1. Ir [Fm-3m], dilute Si solute: ML-r²SCAN E_sol relative to the pure solute element -0.43 eV
2. P0.7Hf0.3O1.65 deposited on InGaAs2: ML-r²SCAN with hybrid band edges (remark: a learned potential made the glass; this method failed a lab check) conduction band offset (P0.7Hf0.3O1.65 relative to InGaAs2) 4.41 eV
3. Ba10Sr4Ga10Ni2O35 [Pmm2]: ML-r²SCAN G 69 GPa
4. Mg2AlVSi3N8 [Pmn2_1]: ML-r²SCAN+rVV10 ΔE_f -1.32 eV per atom
5. ω-Hf, isolated Cu solute atom: ML-r²SCAN E_sol relative to the pure solute element 0.66 eV
6. SrAl5(21-32) surface [P6/mmm]: ML-r²SCAN E_surf 0.90 J/m²
7. SrY2S2F4 [I4/mmm]: ML-HSE predicted E_g 2.75 eV
8. interface of AgSbO3 with NaSbO3 (substrate: K0.5Ag0.5NbO3(001)): an ML model of a dielectric-dependent hybrid+SOC (remark: this method failed a lab check) CBO (NaSbO3 − AgSbO3) 0.74 eV
9. SiGe(110) covered by NbRh: ML-r²SCAN interfacial energy γ -0.10 J/m²
10. La2CoAu [P2_1/m]: ML-r²SCAN G 15.3 GPa
11. ZrTe2–single-layer BiOCl interface: ML-r²SCAN+rVV10 work of separation without relaxation 0.21 J/m²
12. Cu[B(OH)4]Cl [Pm]: ML-r²SCAN K_0 45.3 GPa
13. non-crystalline 63.3Al2O3·18.3SiO2·15HfO2·3.3La2O3: ML-r²SCAN+rVV10 (remark: a learned potential made the glass) Young's modulus 139 GPa
14. CsMgBr3 [Pnma], 300 K: ML-r²SCAN+rVV10 phonon thermal conductivity of the isotopically pure crystal 0.72 W/mK
15. C12H20CoN10O6 [P-1]: ML-r²SCAN, quasi-harmonic to first order r²SCAN orientation-averaged coefficient of linear thermal expansion at 300 K 18.7 ×10⁻⁶ K⁻¹
16. Zr4CuAg(101) surface [P4/mmm]: ML-RPBE ΔE_H (RPBE) -0.88 eV
17. TlCu3Ti2Se5 [Cmcm]: ML-r²SCAN and r²SCAN+rVV10 low-frequency dielectric constant 39.6
18. 4H-SiC(0001) covered by ErGa3: ML-r²SCAN with HSE06 band edges (remark: this method failed a lab check; 4f levels left out) n-type SBH 1.26 eV
19. GaLa2Se3 [C2/m]: ML-r²SCAN+D4 K_0 46.8 GPa
20. Pd(001)/corundum-type Al2O3(0001): ML-r²SCAN+rVV10 with HSE06 band edges n-type SBH 5.66 eV
21. RhMoSb(010) surface [P2_1/c]: ML-RPBE E_surf 1.06 J/m²
22. Ir(100)/Ge3N4(10-10) interface: ML-r²SCAN+rVV10 (remark: this method failed a lab check) ideal work of separation 2.93 J/m²
23. In0.3125Ga0.6875As0.75Sb0.25/In0.5Al0.25Ga0.25As0.3125P0.6875 on InP(110): ML-HSE06+SOC (remark: this method failed a lab check) VBO (In0.3125Ga0.6875As0.75Sb0.25 − In0.5Al0.25Ga0.25As0.3125P0.6875) 0.60 eV
24. Zr [Im-3m], isolated V solute atom: ML-r²SCAN E_sol relative to the pure solute element 0.52 eV